Estimated by a model fitted to DFT

At the ML-HSE level, a defect pair of substitutional silicon on the arsenic site and substitutional potassium on the boron site in c-BAs shows a pair binding energy (K_B⁰ + Si_As⁻ -> (K_B-Si_As)⁻, positive means attraction) of 0.57 eV.

According to surrogate r²SCAN, germanium hopping between interstitial positions in corundum Al2O3 [R-3c, rhombohedral] (q = +2) has a migration barrier of 2.33 eV.

According to ML-HSE, a defect pair of a lithium interstitial and substitutional fluorine on the oxygen site in cuprite Cu2O has a pair binding energy (F_O⁻ + Li_i⁺ -> (F_O-Li_i)⁰, positive means attraction) of 0.95 eV.

At the ML-HSE level, a defect pair of substitutional silicon on the zinc site and substitutional silver on the zinc site in monoclinic ZnGaInO4 [P2/m, monoclinic] (an ordered alloy) shows a pair binding energy (neutral defects, positive means attraction) of 2.9 eV.

At the surrogate HSE level, a defect pair of substitutional titanium on the silicon site and substitutional lutetium on the carbon site in 4H-SiC [P6_3mc, hexagonal] (remark: shallow levels aren't counted) shows an acceptor ionization energy (0/−) of 2.19 eV.

At the ML-predicted HSE level, a vacancy of Al next to interstitial Be in wurtzite AlN [P63mc] shows a pair binding energy (V_Al⁰ + Be_i²⁺ -> (V_Al-Be_i)²⁺, positive means attraction) of 2.14 eV.

According to estimated HSE, a defect pair of substitutional sodium on the tin site and substitutional aluminum on the tin site in rutile SnO2 has a pair binding energy (Al_Sn⁻ + Na_Sn³⁻ -> (Al_Sn-Na_Sn)⁴⁻, positive means attraction) of -1.06 eV.

At the estimated HSE level, a defect pair of substitutional molybdenum on the gallium site and substitutional boron on the gallium site in GaN shows a pair binding energy (B_Ga⁰ + Mo_Ga⁺ -> (B_Ga-Mo_Ga)⁺, positive means attraction) of 0.26 eV.

At the ML-predicted HSE level, Li on Al's site next to interstitial Al in zinc-blende AlAs [F-43m] shows a pair binding energy (Fermi energy at the conduction band edge, positive means attraction) of 1.36 eV.

According to ML-predicted HSE, a defect pair of a strontium substitutional and a germanium substitutional in Si (remark: shallow levels aren't counted) has an ε(2+/+) − E_v of 0.1 eV.

At the estimated HSE level, a defect pair of substitutional niobium on the zinc site and substitutional chlorine on the tellurium site in ZnTe shows a pair binding energy (neutral defects, positive means attraction) of 1.38 eV.

At the surrogate HSE level, a defect pair of substitutional titanium on the hafnium site and substitutional niobium on the hafnium site in baddeleyite-type HfO2 (remark: shallow levels aren't counted) shows an E_c − ε(2−/3−) of 0.2 eV.

According to estimated HSE, tellurium-vacancy-assisted migration of tellurium-site oxygen in CdTe (q = 0) has a migration barrier of 1.71 eV.

At the ML-predicted HSE level, a defect pair of substitutional phosphorus on the silicon site and substitutional gallium on the hafnium site in zircon-type HfSiO4 (remark: shallow levels aren't counted) shows an ε(+/0) − E_v of 0.34 eV.

According to ML-HSE, a defect pair of substitutional lanthanum on the strontium site and substitutional germanium on the strontium site in tetragonal TiSrO3 (remark: shallow levels aren't counted) has an ε(3+/+) − E_v of 2.28 eV.

At the estimated HSE level, Ga on Mo's site next to Si on Mo's site in 2H-MoS2 [P63/mmc] (remark: shallow levels aren't counted) shows an ε(−/2−) − E_v of 0.53 eV.